ML estimates for possibly hypothetical materials.

When CuAu(101) on KCl(110) (rock salt structure) is calculated with ML-r2SCAN+rVV10 with HSE06 band edges, the Φ_Bn is 3.0 eV.